Rough figures, taken from calculations and perturbed at random.

For the lowest site segregation energy ΔE$_{seg}$ for Mo-doped Al at 750 K, the approximate r²SCAN value is -0.38 eV.
The table lists the approximate r²SCAN substitutional impurity energy in the first atomic plane of germanium, referenced to the principal interfacial site for Te in place of Ge or Si at the interface of Ge on Si(001) (1.69×10¹⁴ per cm²) as -0.05 eV.
Question: For substitutional P on Si site 1 (2 Ge and 2 Si neighbors) in layer 3 of the a-Ti$_{0.50}$(Si,Ge)0.50/Si$_{0.5}$Ge$_{0.5}$ interface (sample 1), what is the change in n-type Schottky barrier height in approximate r2SCAN (VASP, unrelaxed)? Answer: -0.54 eV.
For a system consisting of BN on SnS2, the approximate r2SCAN+rVV10 with HSE06 band edges electron barrier from SnS$_2$ into BN is 3.80 eV.
Entry for the vacancy–N complex (V$_{Al}$–N$_{O}$) in α-alumina (remark: N_O–v_Al(+2) can rearrange into a lower defect; N_O–v_Al(+1) can rearrange into a lower defect; N_O–v_Al can rearrange into a lower defect): approximate PBE0 ε(+2/+1) − E$_v$ = 2.3 eV.
[approximate r2SCAN+rVV10] The W$_{sep}$ for Fm-3m Fe3Si(110) on Pnma Sb2Se3(100) (remark: this method failed a lab check: work of separation) is about 1.57 J/m².
The approximate r²SCAN number for the diffusion activation energy Q of Sn migration by the vacancy mechanism in Pt (Fm-3m, fcc, on Pt's site, paired with a vacancy of Pt) is about 1.62 eV.
In the approximate r2SCAN (VASP, on a learned potential's structure, cutoff ev: 450, mesh ang: 32) description of a Σ5 twist (100) grain boundary in Cu with S in hole 2 and S in hole 3 and C for its roomy atom and its tight atom taken out, the GB segregation energy E$_{seg}$ per defect is -0.3 eV.
